| crystal | symmetry | method | Debye temperature of the mean phonon frequency [K] |
|---|---|---|---|
| triclinic CO8SbSm2W | P-1 | ML-r²SCAN | 760 |
| Ca4Zr3CO12 | P-1 | ML-r²SCAN | 736 |